Machine-learning estimates for materials that may not exist:

Formula & Space group & Method & Remark & Result \\
\hline
Ni(111) on Nb2C(01−12) (anti-CdI2 structure) & - & ML-r2SCAN+rVV10 & this method failed a lab check & reversible work per unit area to separate the interface into two free surfaces 3.9 J/m^2 \\
La₂₄Cu₅GaO₃₆ & P3̄ & ML-r2SCAN+U & - & predicted energy gap 1.1 eV \\